Surrogate-model predictions for materials that may not exist (not calculations):

ML-r2SCAN run on Ga2Ti2Sc (P4/mbm) finished: resistivity–mean free path product along the worst axis = 35.2 ×10⁻¹⁶ Ω m²
ML-r2SCAN run on Ti2ZrAs2 (P4/mbm) finished: resistivity–mean free path product along the worst axis = 33.0 ×10⁻¹⁶ Ω m²
ML-r2SCAN run on PtHf3C (Imma) finished: resistivity–mean free path product along the worst axis = 39.6 ×10⁻¹⁶ Ω m²
ML-r2SCAN run on YbMn3As9RhN2 (P4/nmm) finished: resistivity–mean free path product along the worst axis = 91 ×10⁻¹⁶ Ω m²
ML-r2SCAN run on Fe3Mn3Ge2 (P-6m2) finished: resistivity–mean free path product along the worst axis = 20.1 ×10⁻¹⁶ Ω m²
ML-r2SCAN run on Pd5Zr2Si (Pbam) finished: resistivity–mean free path product along the worst axis = 30.3 ×10⁻¹⁶ Ω m²
ML-r2SCAN run on SnRh5Nb (P4/mmm) finished: resistivity–mean free path product along the worst axis = 13.2 ×10⁻¹⁶ Ω m²
ML-r2SCAN run on AgY2Si3 (Imm2) finished: resistivity–mean free path product along the worst axis = 26.2 ×10⁻¹⁶ Ω m²
ML-r2SCAN run on InLa4S3 (Cmmm) finished: resistivity–mean free path product along the worst axis = 30.9 ×10⁻¹⁶ Ω m²
ML-r2SCAN run on Al3PdMg (Pnma) finished: resistivity–mean free path product along the worst axis = 26.6 ×10⁻¹⁶ Ω m²
ML-r2SCAN run on Sm2Cr2C3 (C2/m) finished: resistivity–mean free path product along the worst axis = 53 ×10⁻¹⁶ Ω m²
ML-r2SCAN run on BiRh4La2As3 (P-4m2) finished: resistivity–mean free path product along the worst axis = 33.7 ×10⁻¹⁶ Ω m²
ML-r2SCAN run on Sc12Zn2Ga9Fe (P4/mmm) finished: resistivity–mean free path product along the worst axis = 36.2 ×10⁻¹⁶ Ω m²
ML-r2SCAN run on InSc3Al2 (Cmcm) finished: resistivity–mean free path product along the worst axis = 29.4 ×10⁻¹⁶ Ω m²
ML-r2SCAN run on Ga2PtMg6 (Immm) finished: resistivity–mean free path product along the worst axis = 18.5 ×10⁻¹⁶ Ω m²
ML-r2SCAN run on CuPtCa3 (Pmmn) finished: resistivity–mean free path product along the worst axis = 26.1 ×10⁻¹⁶ Ω m²